Neural-network predictions for real and hypothetical materials (not simulated directly):

[ML-r²SCAN+rVV10] NaGaGe2Se6 (Cc): modulus of rigidity = 10.4 GPa